Values estimated by a neural network (not calculations)

We ran ML-r2SCAN on Ba₄Re₆O₁₉ (I23, cubic) and found that its G-modulus is 61 GPa.
We ran ML-r2SCAN on Ba₂LaAsO₆ (Fm3̄m, cubic) and found that its bulk modulus K is 139 GPa.
When the (101) surface of La2S3 (Pnma) (from the bulk band edges) is calculated with ML-HSE06, the E_vac − E_VBM is 5.47 eV.
When SrV₂P (P6₂22, hexagonal) is calculated with ML-r2SCAN, the bulk modulus K is 69 GPa.
We ran ML-r²SCAN+rVV10 with HSE06 band edges on monolayer MoSSe (Se side down) on Pb(110) (remark: this method failed a lab check) and found that its n-type Schottky barrier is 0.55 eV.
We ran ML-r2SCAN on NaBH₄ (I4̄2m, tetragonal) and found that its estimated band-gap energy is 6.80 eV.
We ran ML-r2SCAN on Ba2Be4Se3S3 (P21) and found that its electronic part of the relative permittivity (ε_el) is 5.08.
When CaAl₃HgP₃S₁₄ (P3m1, trigonal) is calculated with ML-r²SCAN+rVV10, the G-modulus is 12.2 GPa.
We ran ML-r2SCAN on Y₈BiSc₇O₂₄ (P1̄, triclinic) and found that its effective mass of electrons is 3.3 m_0.
When Sr2ZnAu6O12 (C2/c) is calculated with ML-r2SCAN, the ε_∞ (r2SCAN) is 5.71.
When the (100) Ba₂ZrS₄ surface (P4₂/ncm, tetragonal) is calculated with ML-r²SCAN+rVV10, the E_vac − E_VBM is 5.30 eV.
When silicon aluminum titanium strontium oxide glass (Si₀.₄₃Al₀.₃₆Ti₀.₁₅Sr₀.₀₆O₁.₇₆) is calculated with an ML model of a learned potential, the density ρ is 2.70 g cm⁻³.
We ran ML-r²SCAN with hybrid band edges on the amorphous HfₓTi₁₋ₓO₂ (x = 0.8)/Si heterojunction (remark: a learned potential made the glass; this method failed a lab check) and found that its conduction band offset (insulator relative to the semiconductor) is 0.96 eV.
We ran ML-r²SCAN+rVV10 on RhAsS₄ (C2/m, monoclinic) and found that its E_f is -0.33 eV per atom.
We ran ML-r2SCAN on Fe₆RePd₄Ru (I4̄2m, tetragonal) and found that its bulk modulus K is 194 GPa.
We ran ML-r²SCAN+U on the (100) Ni₂ScNbO₆ surface (Pbca, orthorhombic) (from the bulk band edges) and found that its E_vac − E_VBM is 6.36 eV.
We ran ML-r²SCAN+rVV10 on La(001) on top of TiSi₂(001) (C54 structure) (remark: this method failed a lab check) and found that its interface separation energy is 2.57 J m⁻².
We ran ML-r²SCAN+U on YTi3CrF15 (C2/m) and found that its hole eff. mass is 13.2 m_0.
When the (100) Ra₃SiO₅ surface (P4/ncc, tetragonal) is calculated with ML-r2SCAN, the E_vac − E_VBM is 2.95 eV.
We ran ML-r2SCAN on Rb2Al (Cmmm) and found that its mean linear CTE at 300 K is 31.2 ppm/K.
When Ag2Al2GeS6 (C2/m) is calculated with ML-r2SCAN (remark: without LO-TO splitting), the highest optical phonon frequency at Γ is 427 cm-1.
When K0.5Na0.5TaO3/CaZrO3 on KTaO3(001) is calculated with an ML model of a dielectric-dependent hybrid + spin-orbit coupling (remark: this method failed a lab check), the conduction band offset E_c(second layer) − E_c(first layer) is 2.05 eV.
We ran ML-r²SCAN+rVV10 with HSE06 band edges on CuInSe₂(110) (I4̄2d)/CuAlS₂(110) (I4̄2d) and found that its valence band offset E_v(film) − E_v(substrate) is 0.60 eV.
We ran ML-r²SCAN+D3 on amorphous As21Ga16Ge13Se50 (remark: a learned potential made the glass) and found that its ΔE_f is -0.26 eV per atom.